Surrogate-model predictions

1. zincblende CdTe, interstitial He diffusion, q=0: ML-predicted r²SCAN migration barrier 0.55 eV